A fitted model's guesses for materials that may not exist

formula	symmetry	functional	lowest free-carrier plasma energy [eV]
Y₃Pt₂Ga₉	Immm	ML-r²SCAN	2.86
Cu₅AgZn₄	P4/mmm	ML-r²SCAN	8.07
BaAgSn₃	I4mm	ML-r²SCAN	1.89
TiMo₂NbC₄	P2/m	ML-r²SCAN	4.81